Task: estimate the ML-HSE06 result for Eu4H9 in I4/mmm.
Answer: magnetic polarization J 1.77 T